Properties predicted by machine learning for possibly hypothetical materials:

interface of In0.6875Ga0.3125As0.6875Sb0.3125 with GaAs, pseudomorphic on GaSb(001) by ML-HSE06 + spin-orbit coupling (remark: this method failed a lab check) -> conduction-band offset (GaAs minus In0.6875Ga0.3125As0.6875Sb0.3125) 0.0 eV
interface of AlAs0.8125P0.1875 with AlAs, pseudomorphic on GaAs(110) by ML-HSE06 + spin-orbit coupling (remark: this method failed a lab check) -> conduction-band offset (AlAs minus AlAs0.8125P0.1875) 0.1 eV